Estimated by a model fitted to DFT

| formula | functional | remark | result |
|---|---|---|---|
| α-Ga (111) on monoclinic Ni<sub>3</sub>Sn<sub>4</sub> (001) | estimated r2SCAN+rVV10 | - | work per unit area to separate the interface into two free surfaces 1.7 J/m² |
| orthorhombic nickel monosilicide (111) on hexagonal dysprosium (0001) | estimated r2SCAN+rVV10 | - | work per unit area to separate the interface into two free surfaces 3.6 J/m² |
| Fd-3m PrPt2(111) on P63/mmc MoSe2(0001) | estimated r2SCAN+rVV10 | this method failed a lab check: work of separation | work per unit area to separate the interface into two free surfaces 1.2 J/m² |
| lead (001) on a ditungsten carbide (101) (ζ-Fe2N structure) substrate | estimated r2SCAN+rVV10 | this method has passed no lab check, and failed one on pairs that react | reversible work per unit area to separate the interface into two free surfaces 2 J/m² |
| silica (100) [I-42d] on cubic strontium chloride (110) | estimated r2SCAN+rVV10 | - | work per unit area to separate the interface into two free surfaces 1.7 J/m² |
| cubic BaMoO<sub>3</sub> (111) on hexagonal nickel antimonide (10-10) | estimated r2SCAN+rVV10 | - | work per unit area to separate the interface into two free surfaces 1.6 J/m² |
| orthorhombic tungsten diphosphide (010) on rhombohedral CaMgC<sub>2</sub>O<sub>6</sub> (10-14) | estimated r2SCAN+rVV10 | this method failed a lab check: work of separation | work per unit area to separate the interface into two free surfaces 0.3 J/m² |
| Fm-3m TaC(100) on P63/mmc Hf(10-11) | estimated r2SCAN+rVV10 | - | work per unit area to separate the interface into two free surfaces 3.7 J/m² |
| pyrite-type palladium diarsenide (100) on NaCl-type terbium arsenide (100) | estimated r2SCAN+rVV10 | - | work per unit area to separate the interface into two free surfaces 1.3 J/m² |
| orthorhombic sodium tetrafluoroaluminate (010) on orthorhombic lithium triborate (100) | estimated r2SCAN+rVV10 | - | work per unit area to separate the interface into two free surfaces 0.5 J/m² |
| cubic MgPd (111) on tetragonal zinc fluoride (100) | estimated r2SCAN+rVV10 | this method failed a lab check: work of separation | work per unit area to separate the interface into two free surfaces 1.3 J/m² |
| sodium (110) on a N-ended Ti<sub>3</sub>AlN (001) (antiperovskite structure) substrate | estimated r2SCAN+rVV10 | this method has passed no lab check, and failed one on pairs that react | reversible work per unit area to separate the interface into two free surfaces 0.8 J/m² |
| cubic thorium mononitride (100) on CsCl-type YAg (110) | estimated r2SCAN+rVV10 | - | work per unit area to separate the interface into two free surfaces 1.6 J/m² |
| face-centered cubic gold (100) on wurtzite-kesterite Ag<sub>2</sub>ZnSiS<sub>4</sub> (010) | estimated r2SCAN+rVV10 | this method failed a lab check: work of separation | work per unit area to separate the interface into two free surfaces 1 J/m² |
| cerium (111) on a lithium phosphate (010) (lithiophosphate structure) substrate | estimated r2SCAN+rVV10 | this method failed a lab check: a work of adhesion's change between two substrates | reversible work per unit area to separate the interface into two free surfaces 0.8 J/m² |
| NaCl-type protactinium nitride (100) on rhombohedral PdCoO<sub>2</sub> (01-15) | estimated r2SCAN+rVV10 | - | work per unit area to separate the interface into two free surfaces 4.1 J/m² |
| tetragonal TaRu (101) on B2 TbZn (110) | estimated r2SCAN+rVV10 | - | work per unit area to separate the interface into two free surfaces 3.3 J/m² |
| monoclinic Cu<sub>2</sub>SiSe<sub>3</sub> (010) on rhombohedral calcium carbonate (10-14) | estimated r2SCAN+rVV10 | - | work per unit area to separate the interface into two free surfaces 0.5 J/m² |
| cubic yttrium monoselenide (100) on tetragonal tantalum dioxide (110) | estimated r2SCAN+rVV10 | - | work per unit area to separate the interface into two free surfaces 1.5 J/m² |
| cobalt aluminide (110) on a magnesium fluoride (101) (rutile structure) substrate | estimated r2SCAN+rVV10 | this method failed a lab check: a work of adhesion's change between two substrates | reversible work per unit area to separate the interface into two free surfaces 0.6 J/m² |
| Cu3Au-type HfIr<sub>3</sub> (111) on CsCl-type VTc (111) | estimated r2SCAN+rVV10 | - | work per unit area to separate the interface into two free surfaces 4.9 J/m² |
| I4/mcm RbN3(001) on Fm-3m NaCl(100) | estimated r2SCAN+rVV10 | - | work per unit area to separate the interface into two free surfaces 0.3 J/m² |
| cubic cesium hexachlorostannate (110) on rhombohedral lanthanum aluminate (10-14) | estimated r2SCAN+rVV10 | - | work per unit area to separate the interface into two free surfaces 0.4 J/m² |
| hexagonal lanthanum (0001) on orthorhombic trinickel boride (010) | estimated r2SCAN+rVV10 | - | work per unit area to separate the interface into two free surfaces 4 J/m² |